Predictions of a model fitted to DFT for possibly hypothetical materials (not first-principles results):

calcium stannate/BaTi0.25Ge0.75O3, (001) orientation, at the in-plane lattice constant of SrTiO3 was studied in an ML model of a dielectric-dependent hybrid+SOC (remark: this method failed a lab check), where its band offset VBM(first layer) − VBM(second layer) equals -0.92 eV. triclinic C12H18ClCrO in P-1 was studied in ML-HSE06, where its predicted energy band gap equals 3.67 eV. Within ML-r²SCAN+U, trigonal Cd2Ga3CrO8 in P-3m1 is found to have a hole effective mass mh* of 5.8 m_0. Within ML-r²SCAN+rVV10, amorphous aluminum silicon boron oxide (Al0.69Si0.18B0.13O1.59) (remark: a learned potential made the glass) is found to have a Young's modulus of 120 GPa. trigonal germanium dioxide (10-11) covered by titanium dioxide (100) [P4_2/mnm] was studied in ML-r²SCAN+rVV10 (remark: this method failed a lab check), where its interface separation energy equals 1.34 J/m2. Hf2PoO6 in Cmmm was studied in ML-HSE06, where its static k value equals 51.6. Within ML-r2SCAN, an Al3Pb electrode on amorphous zirconia, interfacial oxygen 4.5 nm⁻² (remark: a learned potential made the glass) is found to have an unrelaxed work of separation of 3.03 J/m2. AlAs0.875Sb0.125/AlSb0.8125P0.1875, (001) orientation, at the in-plane lattice constant of GaP0.6875Sb0.3125 was studied in ML-HSE06+SOC (remark: this method failed a lab check), where its band offset VBM(first layer) − VBM(second layer) equals -0.75 eV. Within ML-r²SCAN+rVV10 with HSE06 band edges, the rhenium(0001)–sodium fluoride (110) interface is found to have an n-type Schottky barrier of 3.28 eV. Within ML-r²SCAN+rVV10, Zn3In2Se6 in Cm is found to have a hole effective mass mh* of 0.71 m_0. Within ML-r²SCAN+rVV10 with HSE06 band edges, rhombohedral gallium oxide (01-12) grown on triclinic CaGe2O5(10-1) is found to have a band offset VBM(film) − VBM(substrate) of -0.27 eV. a (101)-oriented tetragonal MgZnO2 surface in I4_1/amd (from the bulk band edges) was studied in ML-r²SCAN+U, where its IP equals 5.23 eV. Pnma Cr3C2(001) on Fm-3m CaSe(100) was studied in ML-r²SCAN+rVV10 with HSE06 band edges (remark: this method failed a lab check), where its n-type Schottky barrier equals 0.47 eV. monoclinic strontium metavanadate (SrV2O6) in C2/m was studied in ML-r²SCAN+rVV10, where its modulus of rigidity equals 27.8 GPa. Within an ML model of a dielectric-dependent hybrid+SOC, strontium germanate/CsSb0.5Nb0.5O3, (001) orientation, at the in-plane lattice constant of Ba0.5Pb0.5SnO3 (remark: this method failed a lab check) is found to have a band offset CBM(second layer) − CBM(first layer) of 1.94 eV. Within ML-r2SCAN, a (10-14)-oriented rhombohedral KLa2Y2In2N3 surface in R-3m is found to have a surface energy σ of 0.65 J/m2.